ML estimates for possibly hypothetical materials (not first-principles results).

TaRu–O-terminated diamond(001) interface
functional: ML-r2SCAN with HSE06 band edges
remark: this method failed a lab check
Φ_Bp: 2.13 eV

CrB–AlSb(001) interface
functional: ML-r2SCAN with HSE06 band edges
remark: this method failed a lab check
Φ_Bp: 0.54 eV